crystal	symmetry	functional	result
KNbMo2O9 (001) surface	Pnnm	ML-RPBE	E_ad of H using RPBE -0.05 eV
ordered Mg0.25Zn0.75 (10-10) surface	P6_3/mmc	ML-RPBE	E_ad of H using RPBE 0.29 eV
ThCo2Rh3 (010) surface	Cmmm	an ML model of the study of adsorption in HSE06+D4 (starting from r2SCAN's structures)	E_ads(H) from HSE06+D4 -0.96 eV
PtSnO4 (201) surface	Cmmm	an ML model of the study of adsorption in HSE06 (starting from r2SCAN's structures)	HSE06 ΔE_ads(H) -1.93 eV
ordered Hf0.25Zr1.75MoO7 (201) surface	P4/mbm	an ML model of the study of adsorption in HSE06+D4 (starting from r2SCAN's structures)	energy of adsorption of OH from the D4-corrected HSE06 hybrid functional 1.41 eV
Ti5Ge4 (10-12) surface	P6_3/mcm	ML-RPBE	E_ad of N using RPBE -1.93 eV
TiP3N6 (0001) surface	P-62c	an ML model of the study of adsorption in HSE06+D4 (starting from r2SCAN's structures)	E_ads(O) from HSE06+D4 0.36 eV
Bi4Sb2S3 (0001) surface	P-3m1	ML-RPBE	E_ad of O using RPBE 1.76 eV